V5Ni5Tc2 [C2/m] by ML-r2SCAN -> daylight through a 10 nm film 11.2 %
Li8La8ZnGaAg4 [Cm] by ML-r2SCAN -> daylight through a 10 nm film 33.3 %
Y2AlCu2 [C2/m] by ML-r2SCAN -> daylight through a 10 nm film 37.3 %
Zn8AuTe2 [C2/m] by ML-r2SCAN -> daylight through a 10 nm film 19.6 %
B2 HoRh by ML-r2SCAN -> daylight through a 10 nm film 46.4 %
Sn2Ir2Ge2B [C2/m] by ML-r2SCAN -> daylight through a 10 nm film 25.9 %
Sc2IrB10 [Pbam] by ML-r2SCAN -> daylight through a 10 nm film 33.5 %
Hf2Ni9As [P4/mmm] by ML-r2SCAN -> daylight through a 10 nm film 16.2 %
MnNi3Se8 [C2/m] by ML-r2SCAN -> daylight through a 10 nm film 24.8 %
Sr3Ag4Ga2 [C2/m] by ML-r2SCAN -> daylight through a 10 nm film 34.4 %
CoCu3 [Fddd] by ML-r2SCAN -> daylight through a 10 nm film 23.7 %
Ti3Zn5Ga4Sb2 [R3m] by ML-r2SCAN -> daylight through a 10 nm film 19.7 %
NbPt3Si [P4/nmm] by ML-r2SCAN -> daylight through a 10 nm film 19.2 %
SmIr2B2 [Fddd] by ML-r2SCAN -> daylight through a 10 nm film 35.7 %
SmNiSi2 [Cmcm] by ML-r2SCAN -> daylight through a 10 nm film 26.2 %
ZrNiZnIr [Pmmm] by ML-r2SCAN -> daylight through a 10 nm film 19.3 %